Surrogate-model predictions for possibly hypothetical materials (not calculations).

FeNb4Si3(114) surface in I4/mcm, No. 140
functional: ML-DFT (r2SCAN)
work function: 4.2 eV

MgN2 in P6/mmm
functional: ML-DFT (r2SCAN)
phonon-limited resistivity at 300 K: 29 μΩ cm